Surrogate-model predictions

We ran ML-r2SCAN+rVV10 on Fm-3m Pt(110) on R3m MoS2(0001) (remark: this method failed a lab check: work of separation) and found that its work of separation is 1.75 J/m². When a hexagonal Zr(10-11)/monoclinic MgV2O6(001) junction is calculated with ML-r2SCAN+rVV10 (remark: this method failed a lab check: work of separation), the work of separation is 3.5 J/m². When an α-Ta(110)/L12 ThRh3(110) junction is calculated with ML-r2SCAN+rVV10, the work of separation is 5.32 J/m². When a tetragonal MoSi2(001)/tetragonal Ba2Nb5O9(001) junction is calculated with ML-r2SCAN+rVV10, the work of separation is 1.32 J/m². We ran ML-r2SCAN+rVV10 on a trigonal Ti3O(0001)/rhombohedral La2GeI2(0001) junction (remark: this method failed a lab check: work of separation) and found that its work of separation is 0.82 J/m². We ran ML-r2SCAN+rVV10 on the interface between Ir(111) and SnO2(101) (remark: this method failed a lab check: a work of adhesion's change between two substrates) and found that its work of separation is 2.04 J/m². We ran ML-r2SCAN+rVV10 on Fm-3m Tl2PtCl6(110) on Pm-3m Ca3SnO(110) and found that its work of separation is 1.82 J/m². When a tetragonal CoPt(100)/rhombohedral NaTlO2(10-14) junction is calculated with ML-r2SCAN+rVV10 (remark: this method failed a lab check: work of separation), the work of separation is 2.1 J/m². We ran ML-r2SCAN+rVV10 on a hexagonal Zr(0001)/NaCl-type KH(100) junction (remark: this method failed a lab check: work of separation) and found that its work of separation is 0.82 J/m². When an orthorhombic NbB(001)/C11b TaNi2(112) junction is calculated with ML-r2SCAN+rVV10, the work of separation is 5.2 J/m². When an orthorhombic MoP2(010)/tetragonal Zr2Ni(101) junction is calculated with ML-r2SCAN+rVV10, the work of separation is 3.64 J/m². We ran ML-r2SCAN+rVV10 on the interface between Pt(111) and Nb-terminated Nb2AlC(0001) (remark: this method has passed no lab check, and failed one on pairs that react) and found that its work of separation is 6.05 J/m². When a rhombohedral KNdTe2(0001)/hexagonal ZnS(0001)A junction is calculated with ML-r2SCAN+rVV10, the work of separation is 0.37 J/m². When a bct In(101)/tetragonal ScPO4(100) junction is calculated with ML-r2SCAN+rVV10 (remark: this method failed a lab check: work of separation), the work of separation is 0.43 J/m². We ran ML-r2SCAN+rVV10 on a monoclinic Ni3Sn4(20-1)/cubic HfO2(111) junction (remark: this method failed a lab check: work of separation) and found that its work of separation is 0.58 J/m². We ran ML-r2SCAN+rVV10 on a TiSi2(111) [Fddd]/rhombohedral KPrTe2(10-14) junction (remark: this method failed a lab check: work of separation) and found that its work of separation is 0.65 J/m². We ran ML-r2SCAN+rVV10 on a cubic LaSe(100)/half-Heusler TaRuSb(110) junction (remark: this method failed a lab check: work of separation) and found that its work of separation is 1.85 J/m². We ran ML-r2SCAN+rVV10 on P63/mmc Ta2GaC(0001) on Fm-3m Li2Te(110) (remark: this method failed a lab check: work of separation) and found that its work of separation is 1.47 J/m². When a cubic LaCd(110)/orthorhombic ScGe2(021) junction is calculated with ML-r2SCAN+rVV10, the work of separation is 2.37 J/m². We ran ML-r2SCAN+rVV10 on Fd-3m YRh2(100) on P63/mmc WS2(0001) (remark: this method failed a lab check: work of separation) and found that its work of separation is 1.32 J/m². When Pb(001) on SiO2(001) (α-cristobalite structure) is calculated with ML-r2SCAN+rVV10 (remark: this method failed a lab check: a work of adhesion's change between two substrates), the work of separation is 0.8 J/m². When a tetragonal Ta2Si(112)/tetragonal CuAl2(110) junction is calculated with ML-r2SCAN+rVV10, the work of separation is 4.27 J/m². We ran ML-r2SCAN+rVV10 on a tetragonal TiAlN2(001) [rock salt (100)]/cubic CoSi2(110) junction and found that its work of separation is 2.49 J/m². When Pm-3m VTc(111) on C2/m AlNbO4(001) is calculated with ML-r2SCAN+rVV10 (remark: this method failed a lab check: work of separation), the work of separation is 1.57 J/m².